ML estimates for possibly hypothetical materials

ML-r²SCAN run on CaP4O11 (space group No. 64) finished: optical dielectric constant calculated with r2SCAN = 2.37
ML-r²SCAN run on LaZnGa5 intermetallic (space group No. 123), (001) surface plane finished: work function φ = 4.22 eV
ML-r²SCAN run on scheelite-type AgReO4, (110) surface plane finished: valence band maximum below the vacuum level = 7.44 eV
ML-r2SCAN+rVV10 run on lanthanum aluminum sulfide LaAlS3 (space group No. 160) finished: estimated band gap = 1.71 eV
ML-HSE06 run on plutonium thorium molybdenum selenide PuThMo6Se9 (space group No. 2) finished: estimated band gap = 0.99 eV
ML-r²SCAN run on Sc3Co6Bi2As4 (space group R3m) finished: formation enthalpy = -0.47 eV per atom
ML-r²SCAN run on GeAu3In4 (space group P21/m) finished: G-modulus = 18.1 GPa
ML-r²SCAN run on SiHfBAlOxNy glass (Si:Hf:B:Al = 65:14:11:10, O:N = 55:45) (remark: a learned potential made the glass) finished: static k value = 7.8